ML-r2SCAN+rVV10 predicts that TeH2Pd2I8Cl2 (space group P1) has a compression modulus of 12.6 GPa. ML-r2SCAN+rVV10 gives glassy tantalum gallium tungsten indium oxide (Ta0.45Ga0.23W0.19In0.13O2.235) (remark: a learned potential made the glass) a modulus of elasticity of 71 GPa. ML-r2SCAN+rVV10 predicts that the (110) surface of Cs2S (space group Fm-3m) (from the bulk band edges) has a VBM depth below vacuum of 3.18 eV. ML-r²SCAN predicts that crystalline WAlC2 on amorphous Al2O3 with 4.5 O/nm² between them (remark: a learned potential made the glass) has an unrelaxed W_sep of 2.49 J/m2. ML-r²SCAN predicts that Sr2AgSi2 (space group C2/m) has a G of 31.0 GPa. ML-r²SCAN predicts that Ti9InAsC4N3 (space group I-4) has a plasma frequency of 2.59 eV. an ML model of a dielectric-dependent hybrid with spin–orbit coupling gives β-(InxGa1−x)2O3 (x = 0.125)/β-Al0.25In0.25Ga1.5O3, (−201) orientation, at the in-plane lattice constant of β-Al0.5Ga1.5O3 (remark: this method failed a lab check) a CBO (second layer − the first layer) of 0.16 eV. ML-r2SCAN+rVV10 gives glassy calcium silicon aluminum oxide (Ca0.48Si0.33Al0.19O1.425) (remark: a learned potential made the glass) a modulus of elasticity of 78 GPa.